Every entry in this file is a machine-learned estimate of what the listed functional would return, not a calculated or measured result. Some random noise has been added.

If ML-estimated HSE06 is used for a single Zn interstitial and substitutional In in adjacent positions in the Ge (Fd-3m) lattice, the resulting defect binding energy (pair and separate parts all uncharged, positive means bound) is 1.06 eV.
Using ML-estimated HSE06, we find that the pairwise binding energy for Zr substituting for Si immediately neighbouring a single As atom replacing Si in silicon (remark: all defects neutral) is 1.2 eV.
The ML-estimated HSE06 prediction for the trap binding energy (last interstitial only, all species neutral, positive if trapped) of an extra Cr atom between lattice sites trapped by the vacancy-centred Bi3V cluster in Si is 1.4 eV.
The entry for Si (Fd-3m) containing an interstitial B atom attached to a monovacancy with three P substituted in its first shell (remark: all defects neutral) records the ML-estimated HSE06 stepwise interstitial binding energy as 4.9 eV.
With exchange and correlation described by ML-estimated HSE06, the binding energy of the added interstitial for the O interstitial attached to the dopant-decorated vacancy SbV in silicon (remark: all defects neutral) is about 1.99 eV.
The predicted pair binding energy (neutral charge states, negative if unbound) for the nearest-neighbour pair of a single B interstitial and a single Ca atom replacing Si in Si (Fd-3m), using ML-estimated HSE06, is about 3.28 eV.
The defect-pair binding energy (all species neutral, positive for attraction) that ML-estimated HSE06 assigns to an interstitial vanadium atom and the O interstitial side by side in Si is 0.65 eV.
For the binding energy (drop in energy from two distant neutral defects to one neutral pair) of W at an interstitial site and a substitutional Zr atom side by side in Ge (Fd-3m), ML-estimated HSE06 yields about 1.9 eV.
